Calculated results with some random noise added

{"compound": "4H-SiC", "system": "substitutional P on the C sublattice beside As substituting for Si", "method": "approximate HSE06", "remark": "As_Si–P_C(0) can rearrange into a lower defect", "reaction energy gain for As_Si(+1) + P_C(+1) + 2 e⁻ → As_Si–P_C(0) [eV]": 0.61}
{"compound": "In0.5Ga0.5As, with In and Ga in alternate (001) planes (the real alloy is mostly random)", "system": "silicon atom occupying a gallium site paired with a silicon atom occupying an indium site", "method": "approximate HSE06", "remark": "Si_Ga–Si_In(+2) can rearrange into a lower defect", "binding energy evaluated at mid-gap [eV]": -0.42}
{"compound": "wurtzite AlN", "system": "substitutional Sc on the Al site and a single Be atom replacing Al on neighbouring sites", "method": "approximate HSE06", "complex binding energy for total charge +1 [eV]": 0.12}
{"compound": "InGaZnO4", "space_group": "P2/m", "system": "nearest-neighbor pair of an extra, interstitial H atom and a F_i interstitial, an ordered alloy", "method": "approximate HSE06", "remark": "F_i can rearrange into a lower defect", "binding energy (positive if they attract) (F_i(0) + H_i(+1) → F_i–H_i(+1)) [eV]": 0.29}
{"compound": "wurtzite GaN", "system": "As substituting for N with Zn at a site normally held by Ga as its nearest neighbour", "method": "approximate HSE06", "remark": "As_N–Zn_Ga can rearrange into a lower defect", "binding energy (Fermi level at mid-gap) [eV]": 0.02}
{"compound": "HfZrO4", "space_group": "Pc", "system": "complex of C replacing an O atom and Ta at a Hf site, an ordered alloy", "method": "approximate HSE06", "stabilization energy of the pair in C_O(+2) + Ta_Hf(+1) → C_O–Ta_Hf(+3) [eV]": 0.41}
{"compound": "α-quartz SiO2", "system": "S on O's site next to interstitial Cu", "method": "approximate HSE06", "charge-neutral pair binding energy [eV]": 0.67}
{"compound": "alpha-Ge", "system": "Al_Ge-Al_Ge complex", "method": "approximate HSE06", "energy lowering upon pairing, Al_Ge(-1) + Al_Ge(-1) + h⁺ → Al_Ge–Al_Ge(-1) [eV]": -0.34}